Estimated by a model fitted to DFT

crystal; space group; system; functional; remark; result
o-HfO2; No. 29; pair made of Al on the Hf site and Si on the O site; surrogate HSE; -; binding energy (positive if they attract) (Al_Hf(-1) + Si_O(+2) → Al_Hf–Si_O(+1)) 2.23 eV
4H-SiC; -; pair made of B on the Si site and Mg on the Si site; surrogate HSE; -; binding energy (positive if they attract) (between neutral defects) 0.89 eV
wurtzite GaN; -; pair made of Cl on the N site and Sc on the Ga site; ML-HSE; shallow levels aren't counted; transition level above valence band (+2/0) 3.01 eV
diamond (C); -; pair made of a substitutional O atom and a Mn interstitial; estimated HSE; -; binding energy (positive if they attract) (between neutral defects) 5.4 eV
Al2O3; R-3c; P migration by the vacancy mechanism, corundum, on O's site, paired with a vacancy of O, charge +3; surrogate r²SCAN; -; migration barrier 2.8 eV
monoclinic ZrO2; -; pair made of Mo on the Zr site and Si on the Zr site; ML-estimated HSE; shallow levels aren't counted; transition level above valence band (-2/-3) 5.12 eV
cubic Y2O3; Ia-3; Zn on Y's site next to interstitial H; ML-HSE; shallow levels aren't counted; transition level above valence band (0/-2) 3.96 eV
β-Ga2O3; -; pair made of P on the Ga site and an O-site vacancy; ML-estimated HSE; -; binding energy (positive if they attract) (P_Ga(+2) + v_O(+2) → P_Ga–v_O(+4)) -0.89 eV